The room-temperature ML-estimated static dielectric constant of CaS6 is 7.8.
The room-temperature ML-estimated static dielectric constant of Na13Ta4Br3N10 (Fm-3m) is 18.
The room-temperature ML-estimated static dielectric constant of BaTi(GeO3)3 is 12.